Approximate values from a learned model for possibly hypothetical materials (not calculations):

When a (190)-oriented Zn3PbSb2 surface (#63) is calculated with ML-r2SCAN meta-GGA, the specific surface energy is 0.41 J/m^2.
We ran ML-r2SCAN meta-GGA on a (100)-oriented Ta6AlBi surface (#210) and found that its specific surface energy is 2.09 J/m^2.
We ran ML-r2SCAN meta-GGA on a (01-15)-oriented Ti6AlN surface (#166) and found that its specific surface energy is 2.16 J/m^2.
When a (102)-oriented Zr4Zn3BGe4 surface (#111) is calculated with ML-r2SCAN meta-GGA, the specific surface energy is 1.45 J/m^2.
We ran ML-r2SCAN meta-GGA on a (20-21)-oriented HfMgPb7C3 surface (#187) and found that its specific surface energy is 0.42 J/m^2.
When a (11-20)-oriented BiPd4Ga6 surface (#187) is calculated with ML-r2SCAN meta-GGA, the specific surface energy is 0.87 J/m^2.
We ran ML-r2SCAN meta-GGA on the (100) surface of Ba2HfZrSb4 (Pmma) and found that its specific surface energy is 0.48 J/m^2.
We ran ML-r2SCAN meta-GGA on a (10-4)-oriented Na2Ni2C12O12·2H2O surface (#14) and found that its specific surface energy is 0.36 J/m^2.